# Output of a DFT surrogate

hexagonal Na₂Se₂ (sodium diselenide) (space group P6₃/mmc, No. 194) by ML-r2SCAN and r2SCAN+rVV10 => phonon contribution to the static permittivity 3.0